Surrogate-model predictions

Task: estimate the ML-r2SCAN+rVV10 result for Pm-3m YPd3(110) on I4/mmm Pr2O2Te(103) (remark: this method failed a lab check: work of separation).
Answer: work of separation 1.7 J/m²

Q: What does ML-r2SCAN+rVV10 give for Pm-3m NbRh3(111) on P41212 Ti5Si4(001)?
A: The work of separation is 4.3 J/m².

Task: estimate the ML-r2SCAN+rVV10 result for I4/mmm SrGa4(112) on F-43m ZnTe(110) (remark: this method failed a lab check: work of separation).
Answer: work of separation 0.7 J/m²

Task: estimate the ML-r2SCAN+rVV10 result for fcc Ac(110) grown on tetragonal AlGaAs$_{2}$(112) [zincblende (110)] (remark: this method failed a lab check: work of separation).
Answer: work of separation 1.9 J/m²

Task: estimate the ML-r2SCAN+rVV10 result for L12 VIr$_{3}$(100) grown on cubic TiW(111) [bcc (111)].
Answer: work of separation 5.8 J/m²

Task: estimate the ML-r2SCAN+rVV10 result for tetragonal Co$_{2}$B(110) grown on rhombohedral Sb$_{2}$TeSe$_{2}$(0001) (remark: this method failed a lab check: work of separation).
Answer: work of separation 2.1 J/m²

Task: estimate the ML-r2SCAN+rVV10 result for delafossite PtCoO$_{2}$(01$\bar{1}$2) grown on cubic ScAl$_{3}$(110).
Answer: work of separation 2.9 J/m²

Task: estimate the ML-r2SCAN+rVV10 result for P-6m2 NbN(10-11) on P63/mmc ScTe(10-10).
Answer: work of separation 1.7 J/m²

Q: What does ML-r2SCAN+rVV10 give for tetragonal Ti$_{5}$Si$_{4}$(100) grown on orthorhombic ZrPtGe(001)?
A: The work of separation is 4 J/m².

Q: What does ML-r2SCAN+rVV10 give for Sc$_{2}$Si$_{2}$O$_{7}$(110) with a Ti(0001) overlayer (remark: this method failed a lab check: a work of adhesion's change between two substrates)?
A: The work of separation is 1.9 J/m².

Q: What does ML-r2SCAN+rVV10 give for fcc Pd(111) grown on fergusonite GdNbO$_{4}$(010) (remark: this method failed a lab check: work of separation)?
A: The work of separation is 0.9 J/m².

Q: What does ML-r2SCAN+rVV10 give for P6/mmm ScB2(0001) on Fm-3m NbN(100)?
A: The work of separation is 3.8 J/m².

Task: estimate the ML-r2SCAN+rVV10 result for orthorhombic V$_{3}$B$_{4}$(001) grown on cubic NdSe(100).
Answer: work of separation 2.6 J/m²

Task: estimate the ML-r2SCAN+rVV10 result for monoclinic Pd$_{5}$B$_{2}$(201) grown on hexagonal Ru(0001).
Answer: work of separation 3.8 J/m²

Q: What does ML-r2SCAN+rVV10 give for tetragonal ThOTe(001) grown on orthorhombic PbZrO$_{3}$(001)?
A: The work of separation is 0.5 J/m².

Task: estimate the ML-r2SCAN+rVV10 result for cubic SiGe(110) grown on orthorhombic Sr$_{2}$PdO$_{3}$(001).
Answer: work of separation 0.6 J/m²

Q: What does ML-r2SCAN+rVV10 give for hexagonal WC(10$\bar{1}$1) grown on hexagonal ZnO(10$\bar{1}$0) (remark: this method failed a lab check: work of separation)?
A: The work of separation is 2.5 J/m².

Q: What does ML-r2SCAN+rVV10 give for Hf-terminated SrHfO$_{3}$(010) with a Ca(001) overlayer (remark: this method failed a lab check: a work of adhesion's change between two substrates)?
A: The work of separation is 1.1 J/m².

Task: estimate the ML-r2SCAN+rVV10 result for B2 VTc(110) grown on cubic CaSe(100) (remark: this method failed a lab check: work of separation).
Answer: work of separation 1.3 J/m²

Task: estimate the ML-r2SCAN+rVV10 result for β-Mo$_{2}$N(100) grown on γ′-Cu$_{3}$Al(001).
Answer: work of separation 2.9 J/m²

Task: estimate the ML-r2SCAN+rVV10 result for cubic LaRu$_{2}$(100) grown on monoclinic HfSe$_{3}$(001) (remark: this method failed a lab check: work of separation).
Answer: work of separation 1.8 J/m²

Task: estimate the ML-r2SCAN+rVV10 result for cubic BaMoO$_{3}$(110) grown on tetragonal SnO$_{2}$(100) (remark: this method failed a lab check: work of separation).
Answer: work of separation 2 J/m²

Q: What does ML-r2SCAN+rVV10 give for Fm-3m Mg2Sn(111) on Pn-3m SiC2N4(111)?
A: The work of separation is 1.1 J/m².

Q: What does ML-r2SCAN+rVV10 give for trigonal SrMg$_{2}$Sb$_{2}$(10$\bar{1}$1) grown on cubic PbS(111)?
A: The work of separation is 0.5 J/m².

Task: estimate the ML-r2SCAN+rVV10 result for CrB-type TaB(010) grown on orthorhombic Mo$_{2}$C(010).
Answer: work of separation 5.3 J/m²

Q: What does ML-r2SCAN+rVV10 give for perovskite CaSnO$_{3}$(001) grown on orthorhombic BaB$_{2}$Se$_{6}$(001)?
A: The work of separation is 0.5 J/m².

Q: What does ML-r2SCAN+rVV10 give for cubic YPd$_{3}$(100) grown on tetragonal AlInAs$_{2}$(001) [zincblende (100)] (remark: this method failed a lab check: work of separation)?
A: The work of separation is 2 J/m².

Task: estimate the ML-r2SCAN+rVV10 result for tetragonal PbClF(001) grown on cubic ZnSe(110).
Answer: work of separation 0.2 J/m²

Q: What does ML-r2SCAN+rVV10 give for bcc W(110) grown on tetragonal AlInP$_{2}$(001) [zincblende (100)] (remark: this method failed a lab check: work of separation)?
A: The work of separation is 2.8 J/m².

Q: What does ML-r2SCAN+rVV10 give for Pm-3m SrMg(110) on Ibam Ba2ZnAs2(110) (remark: this method failed a lab check: work of separation)?
A: The work of separation is 0.8 J/m².

Task: estimate the ML-r2SCAN+rVV10 result for tetragonal Ta$_{5}$Ge$_{3}$(110) grown on cubic C(100) (remark: this method failed a lab check: work of separation).
Answer: work of separation 6.1 J/m²

Q: What does ML-r2SCAN+rVV10 give for rhombohedral ZnSnF$_{6}$(01$\bar{1}$2) grown on orthorhombic Si$_{2}$N$_{2}$O(110)?
A: The work of separation is 1.8 J/m².